formula  space group  case  functional  remark  result
barium orthosilicate  Pnma  P substituting for Si  ML-r2SCAN with HSE06 band edges  further charges may be stable  (1+/0) charge transition level above the VBM 5.36 eV
BaSn(BO3)2  R-3  -  ML-r2SCANh  without LO-TO splitting  maximum zone-center phonon frequency (no LO-TO splitting) 1268 cm-1
Cr on Si(001)  -  -  ML-r2SCAN with HSE06 band edges  this method failed a lab check  n-type Schottky barrier 0.54 eV
PbIn2O4  P2/c  (010) surface  ML-r2SCAN meta-GGA  -  valence band maximum below the vacuum level 5.36 eV
sodium aluminum sulfide NaAlS₂  I-42d  S-on-Na antisite  ML-HSE06 hybrid DFT  further charges may be stable  (1+/0) charge transition level above the VBM 1.11 eV
copper manganese niobium sulfide CuMnNbS₄  Imm2  (100) slab  ML-r2SCAN meta-GGA  -  γ_surf 0.43 J m-2
Al-Y-Si-Sr-O glass (cation ratio Al:Y:Si:Sr = 57:21:17:5)  -  -  ML-HSE06 hybrid DFT  a learned potential made the glass  estimated band gap including tail states 5.40 eV
trigonal ZrS₂(0001)/cubic BAs(100) interface  -  -  ML-r2SCAN+rVV10 with HSE06 band edges  -  barrier height for holes going from ZrS₂ to BAs -0.95 eV
rhombohedral NaHoS₂(10-14)/hexagonal Ru(10-10)  -  -  ML-r2SCAN+rVV10  this method failed a lab check  work of separation W_sep 2.00 J m-2
titanium germanide Ti₄₁Ge₂₃  P422  -  ML-r2SCAN meta-GGA  -  compression modulus 140 GPa
rubidium chromium selenide RbCrSe₂  R3m  -  ML-r2SCAN meta-GGA  -  rigidity modulus 30.1 GPa
SrThB4Nb2  R-3m  (0001) surface  ML-r2SCAN meta-GGA  -  WF 3.16 eV
Cu₂CdGeTe₂Se₂  Fmm2  F substituting for Se, at the defect's most favorable μ limit  ML-r2SCAN+rVV10 with HSE06 band edges  further charges may be stable  midgap formation energy 1.50 eV
gadolinium tantalate  Pm  -  ML-r2SCAN meta-GGA  -  heat of formation -3.48 eV per atom
Ti4BeB7  I422  (321) surface  ML-r2SCAN meta-GGA  -  γ_surf 3.37 J m-2
interface of InAsP (P content 81.25%) with Al₀.₇₅Ga₀.₂₅As₀.₉₃₇₅P₀.₀₆₂₅ (substrate: GaAs(001))  -  -  ML-HSE06+SOC  this method failed a lab check  barrier height for holes going from InAs₀.₁₈₇₅P₀.₈₁₂₅ to Al₀.₇₅Ga₀.₂₅As₀.₉₃₇₅P₀.₀₆₂₅ 0.28 eV
amorphous Se47Al39Zn14 oxide  -  -  ML-r2SCAN+rVV10  a learned potential made the glass  formation energy -1.92 eV per atom
stack of two ZnAl₂S₄ monolayers  -  -  ML-r2SCAN+rVV10  this method failed a lab check  ideal work of separation 0.449 J m-2
monolayer WSe2 on TiC(100)  -  -  ML-r2SCAN+rVV10 with HSE06 band edges  this method failed a lab check  n-type Schottky barrier 0.99 eV
intermetallic HoMgIn  P-62m  -  ML-r2SCAN meta-GGA  -  compression modulus 60 GPa
cubic SrMnO₃(111)/monoclinic ZnV₂O₆(001) interface  -  -  ML-r2SCAN+rVV10 with HSE06 band edges  -  barrier height for holes going from SrMnO₃ to ZnV₂O₆ 0.68 eV
tungsten disulfide  R3m  Al substituting for W  ML-r2SCAN+rVV10 with HSE06 band edges  further charges may be stable  (1+/0) charge transition level above the VBM 0.01 eV
Fr₂ZnSF₂  Pnma  -  ML-r2SCAN meta-GGA  -  r2SCAN electronic dielectric constant 3.13
Ta₃₅Ge₁₂Sb₁₂Pd₅  Pmn2₁  -  ML-DFT (PBEsol)  -  heat of formation -0.29 eV per atom